A machine-learned model estimated all of the following values to approximate the stated functional; they are not calculations or measurements. Some random noise has been added.

For the relaxed work of separation (cost per unit area of detaching the film, with the impurity on the more favourable face) for the Co(0001)/β-gallia-type Ga2O3(100) junction incorporating 5.7e14 atoms/cm² of N (remark: not checked against measurements), the surrogate r2SCAN value is 0.2 J/m2.
Property: relaxed work of separation (impurity left on the energetically preferred surface); system: a film of Ba(110) on Ni2Si(100) (Co2Si structure) with 6.8 atoms/nm² of S at the interface (remark: this method has passed no lab check, and failed one on pairs that react); surrogate r2SCAN+rVV10 value: 1.9 J/m2.
When the Rh(111)/rutile-type TiO2(110) interface after the addition of S at a dose of 9.1e14 cm^-2 (remark: not checked against measurements) is treated with surrogate r2SCAN, the relaxed work of adhesion is 0.1 J/m².
In surrogate r2SCAN, the work of separation associated with a layer of Rh(111) on a substrate of Si-ended La2SiO5(010) (X1 oxyorthosilicate structure) with O at 1/3 monolayer coverage sandwiched between them (remark: not checked against measurements) is 0.75 J/m².
Within the surrogate r2SCAN+rVV10 approximation, the work of separation (relaxed, with the impurity staying on whichever surface gives the lower energy) for Fe(110) bonded to rock salt-type HfC(001) with Si at 0.38 monolayer coverage in between (remark: this method has passed no lab check, and failed one on pairs that react) takes the value 2.4 J/m2.
Surrogate r2SCAN+rVV10 | Ag(111) on rock salt-type TaN(001) with S at 0.19 monolayer coverage trapped beneath the film (remark: this method has passed no lab check, and failed one on pairs that react) | relaxed work of separation | 1.6 J/m2
The surrogate r2SCAN+rVV10 number for the work of adhesion (energy per area to part the interface into relaxed surfaces, leaving the impurity where the energy is lower) of the Pd(111)/BaO-ended cubic perovskite-type BaSnO3(001) junction incorporating P impurities at 9.8e14 cm⁻² (remark: this method failed a lab check: a work of adhesion's change between two substrates) is about 1.0 J/m².
What does surrogate r2SCAN+rVV10 give for the relaxed separation work (lower of the values for leaving the impurity on the film or on the substrate) of CuAu(101) in contact with Zr-ended aluminium diboride-type ZrB2(0001) across an interface containing 1.2e15 atoms/cm² of H (remark: this method has passed no lab check, and failed one on pairs that react)? 1.9 J/m2.
Method: surrogate r2SCAN+rVV10; property: relaxed adhesion energy (work per area to split the interface, minimized over which surface keeps the impurity); structure: TiN(001) on rhombohedral perovskite-type LaAlO3(11-20) with 6.2 atoms/nm² of Mg between them (remark: this method failed a lab check: a work of adhesion's change between two substrates); value: 1.1 J/m2.
Modelling an interface holding an amount of H equivalent to 0.92 ML between Sn(100) and HfN(001) (rock salt structure) (remark: this method has passed no lab check, and failed one on pairs that react) with surrogate r2SCAN+rVV10, one finds that the work of separation (relaxed separated slabs minus the joined interface, per unit area, with the impurity on its preferred side) is 1.5 J/m².
For the Cu(111)/NiSi(011) (MnP structure) interface with S at 2/3 monolayer coverage (remark: not checked against measurements), surrogate r2SCAN gives the relaxed interfacial work of separation as about 1.2 J/m2.
The relaxed work of separation obtained with surrogate r2SCAN for a layer of Cr(110) on a substrate of Sn-ended Zr2SnC(0001) (211 MAX structure) with 0.62 ML of Al sandwiched between them (remark: not checked against measurements) is 2.2 J/m2.
Checked the surrogate r2SCAN+rVV10 relaxed film-substrate work of separation for the Sb(0001)/bixbyite-type Sc2O3(110) interface with Si at 5.1 atoms per nm² (remark: this method failed a lab check: a work of adhesion's change between two substrates) and got about 0.5 J/m².
Based on surrogate r2SCAN+rVV10, the relaxed work of separation for an overlayer of Pd(111) on wolframite-type ZnWO4(010) with 1.4e15 atoms/cm² of F at the buried interface (remark: this method failed a lab check: a work of adhesion's change between two substrates) is estimated at 0.5 J/m².
Density functional theory with surrogate r2SCAN+rVV10 puts the relaxed work of adhesion for a layer of Al(111) on a substrate of C49-type HfSi2(101) with N impurities at 1.1e15 cm⁻² sandwiched between them (remark: this method has passed no lab check, and failed one on pairs that react) at about 1.09 J/m2.
Within surrogate r2SCAN, the interfacial work of separation for Cu(001) bonded to YOF(0001) (rhombohedral oxyfluoride structure) with 10.7 atoms/nm² of B in between (remark: not checked against measurements) comes to about 0.2 J/m².
